Machine-learning estimates, not calculations

| Crystal | Theory | Remark | Work of separation [J/m²] |
|---|---|---|---|
| tetragonal Zr₉S₂(001)/cubic MgPd(100) stack | surrogate r2SCAN+rVV10 | - | 3.94 |
| cubic ScNiBi(110)/orthorhombic Na₂PtO₂(001) stack | surrogate r2SCAN+rVV10 | - | 1.03 |
| hexagonal YGa₂(112̄0)/trigonal Sb₂Te(0001) stack | surrogate r2SCAN+rVV10 | - | 1.11 |
| fluorite-type PtIn₂(111)/α-Ta(110) stack | surrogate r2SCAN+rVV10 | - | 2.81 |
| TiSi₂(021) [Cmcm]/fluorite ThO₂(111) stack | surrogate r2SCAN+rVV10 | this method failed a lab check: work of separation | 0.91 |
| Im-3m W(100) on Pmn21 Cu2CdSiS4(110) | surrogate r2SCAN+rVV10 | this method failed a lab check: work of separation | 2.63 |
| hexagonal Mg(101̄1)/monoclinic TiO(001) stack | surrogate r2SCAN+rVV10 | - | 1.66 |
| Fm-3m Pt(100) on P63/mmc Be(10-10) | surrogate r2SCAN+rVV10 | - | 5.34 |
| Cr(110) on top of Si-terminated W5Si3-type Mo₅Si₃(110) | surrogate r2SCAN+rVV10 | this method has passed no lab check, and failed one on pairs that react | 3.86 |
| Pt3Sn(111) on La-ended La2SiO5(010) (X1 oxyorthosilicate structure) | surrogate r2SCAN+rVV10 | this method failed a lab check: a work of adhesion's change between two substrates | 0.98 |
| Na(110) on Sr-ended SrMoO3(001) (cubic perovskite structure) | surrogate r2SCAN+rVV10 | this method has passed no lab check, and failed one on pairs that react | 0.55 |
| A15 Cr₃Si(100)/tetragonal Ba₂Nb₅O₉(001) stack | surrogate r2SCAN+rVV10 | - | 2.01 |
| η′-Cu₆Sn₅(001)/WC-type ZrTe(101̄0) stack | surrogate r2SCAN+rVV10 | - | 0.8 |
| β-W(100)/tetragonal MnIr(112) stack | surrogate r2SCAN+rVV10 | - | 5.1 |
| tetragonal Zr₅Te₄(110)/cubic LaRh₂(100) stack | surrogate r2SCAN+rVV10 | - | 2.05 |
| monoclinic Sr₂B₂O₅(001)/monoclinic HgCdO₂(111̄) stack | surrogate r2SCAN+rVV10 | - | 0.77 |